According to ML-r2SCAN+rVV10 with HSE06 band edges, Cu$_{3}$Au(111)/baddeleyite-type HfO$_{2}$(001) has a barrier height Φ$_{Bn}$ of 1.8 eV.

According to ML-r2SCAN+U+rVV10 and HSE06, Fe4H6Ni2O6 (P21/c) has a static k value of 10.